Predictions of a model fitted to DFT for known or invented materials:

ML-r2SCAN with HSE06 band edges run on BaMoO4 (I41/a), Nb on Mo's site, in the growth that favours it most (remark: further charges may be stable) finished: formation energy in the +2 charge state with the Fermi level at the valence band maximum = 0.33 eV